Output of a DFT surrogate (not simulated directly)

Crystal  Space group  Method  Heat of formation [eV atom⁻¹]
YAu4Sb  F-43m  ML-r²SCAN  -0.41
LaY3ON3  R3m  ML-r²SCAN+rVV10  -2.28
HfZrTiB  Pmmn  ML-r²SCAN  -0.33
Sc2HgO  R-3m  ML-r²SCAN  -1.81
HoFe4Mg8  I4/mmm  ML-r²SCAN  0.07
Ag3PdGaO4  P4/nmm  ML-r²SCAN  -0.72
Ga2Bi3As5O15  I-4  ML-r²SCAN  -1.46
ZrNbRh6  P-6m2  ML-r²SCAN  -0.67